Surrogate-model predictions for real and hypothetical materials:

ML-r²SCAN with HSE06 band edges gives a B_{Ge} center in Ge7 Si25 (P1, triclinic) (in the growth regime where the defect forms most readily) (remark: further charges may be stable) a defect formation energy of the -1 charge state for EF at the valence band edge of 1.10 eV.

ML-r²SCAN with HSE06 band edges predicts that a Va_{Se} center in As1 Li1 S1 Se1 (Cc, monoclinic) (in the growth regime where the defect forms most readily) (remark: further charges may be stable) has a defect formation energy of the -1 charge state for EF at the valence band edge of 2.44 eV.

ML-r²SCAN+rVV10 with HSE06 band edges predicts that a Cu_{i} center in As2S3 (arsenic trisulfide) (P-1, triclinic) (in the growth regime where the defect forms most readily) (remark: further charges may be stable) has a defect formation energy of the -1 charge state for EF at the valence band edge of 3.43 eV.

ML-r²SCAN with HSE06 band edges gives a Rh_{B} center in Al1 B1 Cu2 S4 (I-4, tetragonal) (in the growth regime where the defect forms most readily) (remark: further charges may be stable) a defect formation energy of the -1 charge state for EF at the valence band edge of 3.37 eV.

ML-r²SCAN+rVV10 with HSE06 band edges gives a S_{i} center in Cu1 Na2 S3 Sb1 (P2_1/c, monoclinic) (in the growth regime where the defect forms most readily) (remark: further charges may be stable) a defect formation energy of the -1 charge state for EF at the valence band edge of 2.83 eV.

ML-r²SCAN with HSE06 band edges predicts that a Va_{N} center in BaCN2 (barium cyanamide) (R-3m, rhombohedral) (in the growth regime where the defect forms most readily) (remark: further charges may be stable) has a defect formation energy of the -1 charge state for EF at the valence band edge of 5.43 eV.

ML-r²SCAN+rVV10 with HSE06 band edges gives a S_{P} center in P (phosphorus) (P-1, triclinic) (in the growth regime where the defect forms most readily) (remark: further charges may be stable) a defect formation energy of the -1 charge state for EF at the valence band edge of 2.57 eV.

ML-r²SCAN with HSE06 band edges gives an O_{i} center in Ag3 Al3 Mn2 O12 (Pbam, orthorhombic) (in the growth regime where the defect forms most readily) (remark: further charges may be stable) a defect formation energy of the -1 charge state for EF at the valence band edge of 4.11 eV.

ML-r²SCAN with HSE06 band edges gives C on P's site in YP5 (P21/m) (in the growth that favours it most) (remark: further charges may be stable) a defect formation energy of the -1 charge state for EF at the valence band edge of 2.67 eV.

ML-r²SCAN with HSE06 band edges gives a F_{S} center in Ag5 Ba2 La1 S6 (C2/m, monoclinic) (in the growth regime where the defect forms most readily) (remark: further charges may be stable) a defect formation energy of the -1 charge state for EF at the valence band edge of 3.70 eV.

ML-r²SCAN+rVV10 with HSE06 band edges predicts that a S_{Sc} center in In1 S3 Sc1 (P2_1/m, monoclinic) (in the growth regime where the defect forms most readily) (remark: further charges may be stable) has a defect formation energy of the -1 charge state for EF at the valence band edge of 2.69 eV.

ML-r²SCAN+rVV10 with HSE06 band edges gives a N_{Se} center in Ac1 Ag1 Ca1 Se3 (P2_1/m, monoclinic) (in the growth regime where the defect forms most readily) (remark: further charges may be stable) a defect formation energy of the -1 charge state for EF at the valence band edge of 4.00 eV.

ML-r²SCAN+rVV10 with HSE06 band edges predicts that a H_{i} center in ordered MgTe0.5Se0.5 (Cm, monoclinic) (in the growth regime where the defect forms most readily) (remark: further charges may be stable) has a defect formation energy of the -1 charge state for EF at the valence band edge of 3.33 eV.

ML-r²SCAN with HSE06 band edges predicts that a S_{F} center in SrClF (strontium fluorochloride) (P4/nmm, tetragonal) (in the growth regime where the defect forms most readily) (remark: further charges may be stable) has a defect formation energy of the -1 charge state for EF at the valence band edge of 6.31 eV.

ML-r²SCAN with HSE06 band edges gives a N_{Se} center in Al1 B1 Cu2 Se4 (I-4, tetragonal) (in the growth regime where the defect forms most readily) (remark: further charges may be stable) a defect formation energy of the -1 charge state for EF at the valence band edge of 3.69 eV.

ML-r²SCAN with HSE06 band edges gives I on O's site in NiMg3(CO3)4 (R32) (in the growth that favours it most) (remark: further charges may be stable) a defect formation energy of the -1 charge state for EF at the valence band edge of 9.59 eV.

ML-r²SCAN with HSE06 band edges predicts that vanadium incorporated on the Zn sublattice in Cu2 S3 Si1 Te1 Zn1 (Cm, monoclinic) (in the growth regime where the defect forms most readily) (remark: further charges may be stable) has a defect formation energy of the -1 charge state for EF at the valence band edge of 2.85 eV.

ML-r²SCAN+rVV10 with HSE06 band edges predicts that a H_{i} center in ordered Mg0.25Cd0.75S (P-43m, cubic) (in the growth regime where the defect forms most readily) (remark: further charges may be stable) has a defect formation energy of the -1 charge state for EF at the valence band edge of 4.44 eV.

ML-r²SCAN+rVV10 with HSE06 band edges predicts that Ge on Sb's site in RbSbS2 (P-1) (in the growth that favours it most) (remark: further charges may be stable) has a defect formation energy of the -1 charge state for EF at the valence band edge of 1.83 eV.

ML-r²SCAN+rVV10 with HSE06 band edges predicts that a Va_{Fe} center in AgFeS2 (silver iron sulfide) (I-42d, tetragonal) (in the growth regime where the defect forms most readily) (remark: further charges may be stable) has a defect formation energy of the -1 charge state for EF at the valence band edge of 2.82 eV.

ML-r²SCAN with HSE06 band edges predicts that a S_{O} center in C3 Ca3 Hf1 O12 Sr1 (P321, trigonal) (in the growth regime where the defect forms most readily) (remark: further charges may be stable) has a defect formation energy of the -1 charge state for EF at the valence band edge of 6.96 eV.

ML-r²SCAN+rVV10 with HSE06 band edges gives S vacancy in Be4TeO2S (I-42m) (in the growth that favours it most) (remark: further charges may be stable) a defect formation energy of the -1 charge state for EF at the valence band edge of 5.73 eV.

ML-r²SCAN with HSE06 band edges gives Y on Th's site in Rb4ThMo4O16 (C2/c) (in the growth that favours it most) (remark: further charges may be stable) a defect formation energy of the -1 charge state for EF at the valence band edge of 3.10 eV.

ML-r²SCAN with HSE06 band edges predicts that an O_{N} center in ordered Ga0.25Al0.75N (Pm, monoclinic) (in the growth regime where the defect forms most readily) (remark: further charges may be stable) has a defect formation energy of the -1 charge state for EF at the valence band edge of 7.20 eV.

ML-r²SCAN with HSE06 band edges gives a Nb_{Hf} center in B6 Hf1 O18 Sr7 (R-3, rhombohedral) (in the growth regime where the defect forms most readily) (remark: further charges may be stable) a defect formation energy of the -1 charge state for EF at the valence band edge of 5.37 eV.

ML-r²SCAN with HSE06 band edges gives a Si_{P} center in Ag1 Cu2 P1 S4 (I-42m, tetragonal) (in the growth regime where the defect forms most readily) (remark: further charges may be stable) a defect formation energy of the -1 charge state for EF at the valence band edge of 1.06 eV.

ML-r²SCAN with HSE06 band edges predicts that a Li_{Sr} center in ordered SrSe0.25S0.75 (P-43m, cubic) (in the growth regime where the defect forms most readily) (remark: further charges may be stable) has a defect formation energy of the -1 charge state for EF at the valence band edge of 2.46 eV.

ML-r²SCAN with HSE06 band edges predicts that a Mg_{Al} center in Al1 Cu2 In1 S4 (I-42m, tetragonal) (in the growth regime where the defect forms most readily) (remark: further charges may be stable) has a defect formation energy of the -1 charge state for EF at the valence band edge of 1.16 eV.

ML-r²SCAN with HSE06 band edges gives a Sr_{Sc} center in Cu1 S7 Sc1 Sr3 (P6_3, hexagonal) (in the growth regime where the defect forms most readily) (remark: further charges may be stable) a defect formation energy of the -1 charge state for EF at the valence band edge of 2.04 eV.

ML-r²SCAN with HSE06 band edges gives F vacancy in SrYF5 (P4/mbm) (in the growth that favours it most) (remark: further charges may be stable) a defect formation energy of the -1 charge state for EF at the valence band edge of 9.33 eV.

ML-r²SCAN+rVV10 with HSE06 band edges predicts that interstitial H in In3AlSb4 (I-42m) (in the growth that favours it most) (remark: further charges may be stable) has a defect formation energy of the -1 charge state for EF at the valence band edge of 2.40 eV.

ML-r²SCAN with HSE06 band edges predicts that an O_{i} center in Ge3 Hf1 O8 (Immm, orthorhombic) (in the growth regime where the defect forms most readily) (remark: further charges may be stable) has a defect formation energy of the -1 charge state for EF at the valence band edge of 7.14 eV.